Predictions of a model fitted to DFT for possibly hypothetical materials (not simulated directly).

ML-hybrid DFT (HSE06) run on CsFeH₃SiP₂O₁₀ [C2, No. 5] finished: predicted band gap = 4.24 eV
an ML model of a dielectric-dependent hybrid + spin-orbit coupling run on Ba₀.₅Pb₀.₅Sn₀.₅Ti₀.₅O₃/Ba₀.₅Pb₀.₅Hf₀.₇₅Sn₀.₂₅O₃ heterostructure (substrate: NdScO₃(001)) (remark: this method failed a lab check) finished: electron barrier from the first layer into the second = 0.35 eV
ML-DFT (r2SCAN) run on TlVO2F2 [P21/m] finished: mean electron effective mass = 3.2 electron masses
ML-r2SCAN+rVV10 run on KBiTe₂ [I4₁/amd, No. 141], (101) facet finished: ionization potential = 4.66 eV
an ML model of a dielectric-dependent hybrid + spin-orbit coupling run on PbTiO₃/BiInO₃ heterostructure (substrate: PbZr₀.₇₅Ti₀.₂₅O₃(001)) (remark: this method failed a lab check) finished: electron barrier from the first layer into the second = 0.90 eV
ML-r2SCAN with HSE06 band edges run on Rh2O3(II)-type Ga₂O₃, point defect Zn_{Ga}, Δμ at the growth limit of lowest defect ΔH_f (remark: further charges may be stable) finished: formation energy with Fermi level in mid gap = 1.66 eV
ML-r2SCAN+rVV10 run on La₃Ba₂Sn₃ [P6̄2m, No. 189] finished: bulk modulus = 37.9 GPa
ML-vdW-DF3-opt2 run on Mg2Zr2Ge2N3O3 [P1] finished: formation energy = -1.91 eV per atom
an ML model of a dielectric-dependent hybrid + spin-orbit coupling run on NaNbO₃/YGa₀.₂₅Lu₀.₇₅O₃ heterostructure (substrate: PrScO₃(001)) (remark: this method failed a lab check) finished: electron barrier from the first layer into the second = 3.06 eV
ML-DFT (r2SCAN) run on ZnSc₃InGa₄MnO₁₅ [C2/m, No. 12] finished: electronic permittivity = 4.50
ML-hybrid DFT (HSE06) run on ordered Ba₀.₇₅Sr₀.₂₅MgF₄ [Cm, No. 8] finished: electronic permittivity = 2.15
ML-DFT (r2SCAN) run on LiCdCl₃ [P2₁/m, No. 11] finished: predicted band gap = 4.36 eV
ML-r2SCAN+rVV10 with HSE06 band edges run on P-3c1 Mg4Nb2O9(0001) on Pa-3 ZnSe2(110) finished: valence offset (film less substrate) = -1.69 eV
ML-DFT (r2SCAN) run on Sc2Zr2V2In5 [Cmce] finished: bulk modulus = 84 GPa
ML-DD-RSH-CAM run on K₂Cd₃Te₄ [Ibam, No. 72], point defect V_{Te} (remark: further charges may be stable) finished: transition level above valence band (0/-1) = 2.43 eV
ML-DFT (r2SCAN) run on CaTaSn₂Se₂ [P1̄, No. 2], (21̄0) facet finished: surface energy = 0.40 J/m²
ML-hybrid DFT (HSE06) run on cubic Sr₂ZnMoO₆, point defect Zn_{Sr} (remark: further charges may be stable) finished: transition level above valence band (0/-1) = 3.35 eV
ML-DFT (r2SCAN) run on TiS/AlGaN₂ (101̄0) interface finished: interface energy = 0.57 J/m²
an ML model of a dielectric-dependent hybrid + spin-orbit coupling run on LaSc₀.₇₅Y₀.₂₅O₃/NaTaO₃ heterostructure (substrate: Sr₀.₅Pb₀.₅HfO₃(001)) (remark: this method failed a lab check) finished: hole barrier from the first layer into the second = -0.13 eV
ML-DFT (r2SCAN) run on SrNa₇Zr₆N₁₄ [R3̄, No. 148], (0001) facet finished: surface energy = 0.56 J/m²
ML-r2SCAN with HSE06 band edges run on HfGe on ZnO(0001) (remark: this method failed a lab check) finished: electron barrier = -0.84 eV
ML-DFT (r2SCAN) run on HfMoTeSe₃ [P3̄m1, No. 164] finished: bulk modulus = 28.9 GPa
ML-DFT (r2SCAN) run on Zr₂Au₂In [P4₂/mnm, No. 136] finished: plasma frequency = 2.47 eV
ML-r2SCAN+rVV10 run on tetragonal NbAs (001) covered by orthorhombic La₂TiO₅ (010), lattice match 2 (remark: this method failed a lab check) finished: work of separation = 2.07 J/m²